Estimated by a model fitted to DFT

Formula & Symmetry & Case & Functional & Remark & Result \\
\hline
α-quartz SiO2 & P3221 & B on Si's site next to interstitial Fe & ML-predicted HSE06 & shallow levels aren't counted & ε(0/-) − E_v 5.86 eV \\
4H-silicon carbide & - & (Ba_Si–Y_Si) defect complex & ML-predicted HSE06 & shallow levels aren't counted & ε(2-/3-) − E_v 2.37 eV \\
α-alumina & - & (Ti_Al–Fᵢ) defect complex & ML-HSE06 & shallow levels aren't counted & ε(2+/+) − E_v 0.21 eV \\
monoclinic HfO2 & P21/c & Al on Hf's site next to a vacancy of Hf & ML-HSE06 & shallow levels aren't counted & ε(3-/5-) − E_v 2.46 eV \\
wurtzite gallium nitride & P6₃mc & (Ag_Ga–Ca_Ga) defect complex & estimated HSE06 & shallow levels aren't counted & ε(0/-) − E_v 0.79 eV \\
cubic boron arsenide & F-43m & (Hf_B–W_B) defect complex & ML-estimated HSE06 & shallow levels aren't counted & ε(3+/2+) − E_v 0.23 eV \\
monoclinic gallium oxide & - & (Al_Ga–Cu_Ga) defect complex & estimated HSE06 & shallow levels aren't counted & ε(-/2-) − E_v 2.86 eV \\
diamond cubic silicon & - & Be in an interstitial position next to vanadium in an interstitial position & ML-predicted HSE06 & shallow levels aren't counted & ε(2+/+) − E_v 0.09 eV \\
β-Si3N4 & P63/m & Sr on Si's site next to Te on N's site & ML-predicted HSE06 & shallow levels aren't counted & ε(-/2-) − E_v 5.68 eV \\
MgO & Fm-3m & Sn on Mg's site next to interstitial Na & ML-HSE06 & shallow levels aren't counted & ε(+/0) − E_v 5.91 eV \\